Estimated by a model fitted to DFT

formula & space group & case & functional & binding energy (positive if they attract) (Hf_Mo(-1) + Sc_Mo(-1) → Hf_Mo–Sc_Mo(-2)) [eV] \\
\hline
2H-MoS2 & P63/mmc & nearest-neighbour configuration of Hf on the Mo sublattice and the Sc-on-Mo substitution & ML-estimated HSE06 & -0.11 \\